Approximate values from a learned model for materials that may not exist (not calculations)

CuIn5S8 in P6322; ML-r²SCAN; mean electron effective mass: 0.15 m_e
BaCeCl6 in R-3; ML-r2SCAN+rVV10; mean electron effective mass: 48 m_e
C16H16CaN6O8 in P-1; ML-r2SCAN+rVV10; mean electron effective mass: 10 m_e
Na2CuAsO4 in P1; ML-r²SCAN; mean electron effective mass: 0.6 m_e